crystal; symmetry; case; functional; remark; result
Ir(001)/monoclinic tungsten trioxide-structured WO3(010) stack; -; -; ML-r²SCAN+rVV10 with HSE06 band edges; -; n-type SBH 0.1 eV
amorphous Ge24Si16S60; -; -; ML-r²SCAN+D3; a learned potential made the glass; form. energy -0.4 eV/atom
Rb3Ca2In4Fe3Se14(10-2) surface; P21/m; -; ML-r²SCAN+rVV10; -; surface energy γ 0.4 J/m^2
film of Ni2Si(101) (Pnma) on HgCdTe2(100) (P-4m2) [zincblende (110)]; -; -; ML-r²SCAN+rVV10; this method failed a lab check; work of interfacial separation 1.5 J/m^2
CeAgSi2; Cmcm; -; ML-DFT (r2SCAN); -; enthalpy of formation -0.5 eV/atom
SrHf0.25Zr0.75O3/KTaO3 heterojunction, coherently strained to (001)-oriented BaSnO3; -; -; an ML model of a dielectric-dependent hybrid + spin-orbit coupling; this method failed a lab check; CBO (KTaO3 relative to SrZr0.75Hf0.25O3) -2.0 eV
Ba3FeS5(101) surface; P4/mmm; -; ML-r²SCAN+rVV10; -; surface energy γ 0.6 J/m^2
β-AlGaO3/β-Al0.5In0.25Ga1.25O3 heterojunction, coherently strained to (001)-oriented β-Al0.75In0.25GaO3; -; -; an ML model of a dielectric-dependent hybrid + spin-orbit coupling; this method failed a lab check; CBO (β-Al0.5In0.25Ga1.25O3 relative to β-AlGaO3) -0.7 eV
HgS; P3221; La replacing Hg, optimal growth conditions for forming the defect; ML-r²SCAN+rVV10 with HSE06 band edges; further charges may be stable; formation energy (EF = Eg/2) 1.1 eV
LaAgSe2; I41md; neutral missing Se atom, at the Se-rich extreme; ML-hybrid DFT (HSE06); -; formation enthalpy 2.6 eV
β-Ga2O3/β-AlIn0.25Ga0.75O3 on β-Al1.25Ga0.75O3(010); -; -; an ML model of a dielectric-dependent hybrid + spin-orbit coupling; this method failed a lab check; CBO (β-AlIn0.25Ga0.75O3 relative to β-Ga2O3) 0.6 eV
TaMgOxNy glass (Ta:Mg = 94:6, O:N = 84:16); -; -; ML-DFT (r2SCAN); a learned potential made the glass; estimated band gap including tail states 2.9 eV
V6MnRu(211) surface; Amm2; -; ML-DFT (r2SCAN); -; work function φ 4.0 eV
Zn0.5625Mg0.4375S0.6875Se0.3125/Si0.46875Ge0.53125 on Ge(110); -; -; ML-HSE06 + spin-orbit coupling; this method failed a lab check; CBO (Si0.46875Ge0.53125 relative to Zn0.5625Mg0.4375S0.6875Se0.3125) -0.2 eV
Ga0.46Si0.31W0.19In0.04O1.94 glass; -; -; ML-DFT (r2SCAN); a learned potential made the glass; ε(0) 7.4
amorphous SiO2/HfO2 interface modified by an oxide layer of 75 at.% Sn and 25 at.% Gd on a cation basis; -; -; ML-DFT (r2SCAN); "a learned potential made the glass; this method failed a lab check; the HfO2 is largely crystalline"; ΔVth -0.12 V
Bi7Ni3GaSiO24; P2/c; -; ML-r²SCAN+U; -; modulus of elasticity in shear 73 GPa
Ra2NdNbO6; C2/m; -; ML-DFT (r2SCAN); without LO-TO splitting; highest Γ-point phonon frequency 786 cm⁻¹
Ba3In2O6; I4/mmm; -; ML-DFT (r2SCAN); -; orientation-averaged linear expansion coefficient α(300 K) 13 10⁻⁶/K
HfTaNiSi2; C2/m; -; ML-DFT (r2SCAN); -; unscreened plasma frequency 2.9 eV
Ca2La2Cu2Ti2O11; P4/mmm; -; ML-DFT (r2SCAN); -; hole mass 0.6 m_0
CeCu4Sb; Cmmm; (100) surface; ML-DFT (r2SCAN); -; surface energy γ 1.1 J/m^2
Cs7La4TlAg4F24; Fdd2; -; ML-DFT (r2SCAN); -; average electron effective mass 1.3 m_0
LiCaCoAl(111) surface; F-43m; -; ML-DFT (PBEsol); -; surface energy γ 0.7 J/m^2
Zn(0001)/Mg-terminated cubic perovskite-structured KMgF3(001) stack; -; -; ML-r²SCAN+rVV10; this method failed a lab check; work of separation (WoS) 0.4 J/m^2
AgMg2(PO4)2; I4cm; missing O atom; ML-r²SCAN with HSE06 band edges; further charges may be stable; acceptor level (0/−1) above Ev 2.5 eV
Cd2ZnS3; Cc; Li replacing Cd, optimal growth conditions for forming the defect; ML-r²SCAN+rVV10 with HSE06 band edges; further charges may be stable; formation energy (EF = Eg/2) 0.2 eV
amorphous SiO2/HfO2 interface modified by an oxide layer of 50 at.% Ac and 50 at.% Zr on a cation basis; -; -; ML-DFT (r2SCAN); "a learned potential made the glass; this method failed a lab check; the HfO2 is largely crystalline"; ΔVth -0.41 V
Ta3Sc on amorphous SiO2; -; -; ML-DFT (r2SCAN); a learned potential made the glass; unrelaxed work of separation 3.3 J/m^2
Cd2GeSe4(101) surface; I-42m; -; ML-r²SCAN+rVV10; -; ionisation energy 6.1 eV
AgMg(110)/Si-terminated X1 oxyorthosilicate-structured La2SiO5(010) stack; -; -; ML-r²SCAN+rVV10 with HSE06 band edges; -; n-type SBH 1.6 eV
Sn0.39In0.32Mg0.29O1.55 glass; -; -; ML-DFT (r2SCAN); a learned potential made the glass; ε(0) 14